Estimates, from a fitted model

# ML-estimated bulk modulus [GPa]; ML-estimated ΔH_f [eV atom⁻¹]; ML-estimated volume per atom [Å^3]
Fe0.09Pt0.91 is 272 -0.07 14.8
Cs2Eu3Zn3SnBr18 is 14.5 -1.7 35
Ca6Ga7O15.84S0.16 is 106 -2.7 13.7
Cu0.297Ag0.736In1.011Te1.206Se0.75 is 41.0 -0.36 30
MgSmO3 is 148 -3.3 11.7
Cr2Se2O7 is 76 -1.6 12.3
RbYb(FeSb)4 is 45.1 -0.32 23
Rb1.2Ag0.8Se is 21.4 -0.9 34
NdNbSiO6 is 129 -3.3 12.7
Ti6AlGeC4 is 166 -0.9 12.4
SrEuO3 is 110 -3.1 15.2
Sc2.2Zr0.4F1.8 is 92 -2.4 16.0
K3ErN6O18 is 21.2 -1.0 14.1
Al1.4Pt2.6 is 224 -0.9 14.4
EuRuGe3 is 83 -0.57 19.5
NdPtO3 is 188 -2.2 12.8
NiB2 is 241 -0.15 7.7
NH4As4O6Cl is 25.0 -1.0 13.1
Ta3V is 186 -0.02 17.2
Ce2GdO2 is 70 -2.5 21
Al0.8Co6.32O0.088Mo0.792 is 196 -0.11 11.6
Sc0.5Zr0.5F3.3 is 58 -4.1 16.0
P4/nmm NaMgP is 41.9 -0.77 21
Cs3DyF6 is 27.2 -3.5 24
K2SBr6 is 16.4 -0.9 31
Ge7Se is 55 -0.05 22
ReFePdNi is 225 -0.01 13.0
Na0.95Ca0.05Al0.968Mg0.032Si2O6 is 136 -3.2 10.1
Sr2MgO4 is 103 -2.7 13.8
RhLiSe2 is 62 -0.8 17.9
CaCo2 is 92 -0.04 16.1
La0.72Dy0.28B2Ir2 is 195 -0.70 14.9